Estimated by a model fitted to DFT

m-hafnium(IV) oxide, Mn incorporated on the Hf sublattice paired with Re incorporated on the Hf sublattice | ML-predicted hybrid DFT (HSE06) (remark: shallow levels aren't counted) | transition level above valence band (-2/-3): 5.07 eV
3C-carborundum, vacancy-assisted diffusion of substitutional I on Si sites, neutral charge state | surrogate DFT (r2SCAN) | migration barrier: 4.45 eV